Machine-learning estimates, not calculations

surrogate r²SCAN+rVV10 run on V2AlC(0001) on a Mg2SiO4(100) substrate (remark: this method failed a lab check: work of separation) finished: work of separation = 1.6 J/m²
surrogate r²SCAN+rVV10 run on P63/mmc Tl(0001) on Fm-3m Ag(100) finished: work of separation = 1.5 J/m²
surrogate r²SCAN+rVV10 run on NbAu2(10-11) on an Ir(111) substrate finished: work of separation = 4.35 J/m²
surrogate r²SCAN+rVV10 run on NiAs(10-10) on a NbTe2(10-1) substrate finished: work of separation = 0.56 J/m²